Formula	Symmetry	Method	Predicted ∂Eg/∂(ln V) [eV]
Sr6Rh3GaO12	C2, monoclinic	ML-r2SCAN+U	-1.7
YP3O9 (yttrium metaphosphate)	C222_1, orthorhombic	ML-DFT-r2SCAN	-3.3
Sr2MnVO7	Cm, monoclinic	ML-r2SCAN+U	0.0
C21H21OP	R3	ML-DFT-r2SCAN	1.1
FeSBr7	P1, triclinic	ML-r2SCAN+U+rVV10	0.8
O10H10Br8N2Sn	P-1, triclinic	ML-r2SCAN+rVV10	0.4
Zn2TeS	P4_2/mbc, tetragonal	ML-DFT-r2SCAN	-2.1
Mg2Mn3O8	C2/m, monoclinic	ML-r2SCAN+U	-2.7
LaBO3	Cmcm	ML-DFT-r2SCAN	-5.8
SrY2O4	Ama2	ML-DFT-r2SCAN	0.5
Cs3(CO3)F	P6_3/m, hexagonal	ML-DFT-r2SCAN	-4.5
La3In2Al3O12	Ia-3d, cubic	ML-DFT-r2SCAN	-6.3